Output of a DFT surrogate:

Crystal, Symmetry, Case, Functional, Remark, Transition level above valence band (0/-1) [eV]
BaSe2, C2/c, As on Se's site, ML-HSE06, further charges may be stable, 1.19